Surrogate-model predictions for known or invented materials

Compound & Symmetry & System & Functional & Remark & Result \\
\hline
Pr2RuSi & R3m & - & ML-r²SCAN+rVV10 & 4f moments left out & largest sphere-integrated spin magnetisation 0.10 μB \\
NbPd2Au6 & #12 & - & ML-r2SCAN & - & Im ε_inter at ħω = 1 eV 37.2 \\
TiMg & #157 & - & ML-r2SCAN & - & C44 33.1 GPa \\
Ca3Ni & #62 & - & ML-r2SCAN & - & Im ε_inter at ħω = 2 eV 9.7 \\
Zr2Ga3C3N4 & #194 & - & ML-r2SCAN & probably metallic, and in good metals electrons carry most of the heat & minimal lattice thermal conductivity (k_min) 1.51 W/(m·K) \\
Ti2CrCu & #123 & - & ML-r2SCAN & - & Curie–Weiss temperature 1039 K \\
RbAg2AsO4 & #121 & - & ML-r2SCAN & - & hole eff. mass (c direction) 1.48 mₑ \\
Mg2ZnTe2S & Cmc21 & F on Te's site, in the growth that favours it most & ML-r²SCAN+rVV10 with HSE06 band edges & further charges may be stable & defect formation energy ΔHD,q (q = -1, EF = EV) 4.20 eV \\